Values estimated by a neural network (not first-principles results)

## BiAlO3/Y0.5La0.5ScO3 heterojunction, pseudomorphic on KTa0.25Sb0.75O3(001)
an ML model of a dielectric-dependent hybrid + spin-orbit coupling results
remark: this method failed a lab check
valence band offset (first layer relative to the second layer): 0.6 eV

## calcium aluminum ruthenium oxide Ca4AlRuO8 (Cmmm, orthorhombic), (1 0 1) facet, from the bulk band edges
ML-hybrid DFT (HSE06) results
ionization potential: 5.8 eV

## vanadium chromium tungsten oxide V2CrWO11 (C2/c, monoclinic), at 300 K
ML-DFT (r2SCAN) results
lattice thermal conductivity κl in the absence of isotopic disorder: 2.5 W/mK

## I3Li7O2 (I4/mmm, tetragonal)
ML-DFT (r2SCAN) results
high-frequency relative permittivity: 3.7

## IrLa2Mo2Pd2Sn12 (P4/mmm, tetragonal)
ML-DFT (r2SCAN) results
modulus of elasticity in shear: 44 GPa

## Sc2Ni12Ge7 (P-6), (10-10) surface
an ML model of the study of adsorption in HSE06+D4 (starting from r2SCAN's structures) results
energy of adsorption of NH3 from the D4-corrected HSE06 hybrid functional: -1.3 eV

## magnesium germanium arsenide (MgGeAs2) (I-42d, tetragonal), (1 1 0) facet
ML-DFT (r2SCAN) results
ionization potential: 5.4 eV

## Gd2Si2O7 (Pnma)
ML-DFT-PBEsol results
remark: without LO-TO splitting
ω_max(Γ): 1041 cm-1

## Mo-Cr-Ni-Ir compound MoCrNiIr (Pmmm, orthorhombic)
ML-DFT (r2SCAN) results
modulus of elasticity in shear: 140 GPa

## glassy (SiO2)0.693(In2O3)0.275(Ga2O3)0.033
ML-r2SCAN+rVV10 results
remark: a learned potential made the glass
mass per unit volume: 4.3 g cm⁻³

## Ti-Zn-In compound Ti6ZnIn (Pm-3, cubic)
ML-DFT (r2SCAN) results
predicted band-gap energy: 0.0 eV

## FrP3Rb4Si (P2_1/c, monoclinic)
ML-r2SCAN+rVV10 results
isotropic average of the lattice thermal conductivity tensor at 300 K without isotopic disorder (phonon Boltzmann equation, r2SCAN meta-GGA): 0.4 W/mK

## V-Cr-Ir compound VCr3Ir4 (I4/mmm, tetragonal), (0 0 1) facet
ML-DFT (r2SCAN) results
work function: 4.4 eV

## interface between Ir (111) and scheelite-structured LiYF4 (101)
ML-r2SCAN+rVV10 results
remark: this method failed a lab check
ideal work of separation: 0.5 J/m^2

## potassium niobium telluride KNbTe2 (P6_3/mmc, hexagonal)
ML-hybrid DFT (HSE06) results
high-frequency relative permittivity: 12

## Cd8La3PbTe16Zn4 (I-4, tetragonal)
ML-HSEsol results
predicted band-gap energy: 0.3 eV

## Ca6Ge7O22Sr2 (R-3, rhombohedral)
ML-r2SCAN, quasi-harmonic to first order results
r²SCAN orientation-averaged coefficient of linear thermal expansion at 300 K: 9 ppm/°C

## TiPdGe on top of β-Ga2O3 (100)
ML-r2SCAN with HSE06 band edges results
remark: this method failed a lab check
Schottky barrier height for electrons: 0.2 eV

## CaGe3O13Y4 (P6_3, hexagonal)
ML-DFT (r2SCAN) results
high-frequency relative permittivity: 3.6

## film of a-La0.6Al0.4O1.09N0.27 on WS2 monolayer
ML-r2SCAN with hybrid band edges results
remark: a learned potential made the glass; this method failed a lab check
electron barrier height: 2.7 eV

## glassy (SiO2)0.698(MgO)0.26(P2O5)0.042
ML-r2SCAN with HSE06's shift results
remark: a learned potential made the glass; this method failed a lab check
predicted Tauc bandgap Eg: 6.6 eV

## rubidium chromium sulfide RbCr3S5 (C2/m, monoclinic)
ML-hybrid DFT (HSE06) results
high-frequency relative permittivity: 7.2

## Cd3Al gate electrode on a-Al2O3, interfacial oxygen 2 nm⁻²
ML-DFT (r2SCAN) results
remark: a learned potential made the glass
unrelaxed Wad: 2.0 J/m^2

## barium silver bismuth selenide BaAgBiSe3 (P2_1/m, monoclinic)
ML-DFT (r2SCAN) results
bulk modulus B0: 40 GPa

## ordered CdTe0.5Se0.5 (R3m, rhombohedral)
ML-DFT (r2SCAN) results
hole effective mass: 0.6 mₑ

## Ta2AlC on top of β-Ga2O3 (010)
ML-DFT (r2SCAN) results
areal energy density of the interface: -0.3 J/m^2

## molybdenum potassium selenide MoKSe3 (P2_1/c, monoclinic)
ML-GW (G₀W₀@r2SCAN) results
predicted band-gap energy: 1.4 eV

## ordered Zr0.3Ti0.7O2 (Cmmm, orthorhombic)
ML-DFT (r2SCAN) results
static k value: 138

## Ga0.875In0.125As/GaP0.625As0.375 heterojunction, pseudomorphic on GaAs(001)
ML-HSE06 + spin-orbit coupling results
remark: this method failed a lab check
valence band offset (first layer relative to the second layer): 0.2 eV

## Ga2O7Si2 (Pnma, orthorhombic)
ML-DFT (r2SCAN) results
bulk modulus B0: 120 GPa

## cesium cerium selenide CsCeSe2 (R-3m, rhombohedral)
ML-r2SCAN+rVV10 and HSE06 results
high-frequency relative permittivity: 4.5

## glassy Al2O3–Y2O3 (64 mol% Al2O3, 36 mol% Y2O3)
ML-r2SCAN with HSE06's shift results
remark: a learned potential made the glass; this method failed a lab check
predicted Tauc bandgap Eg: 5.7 eV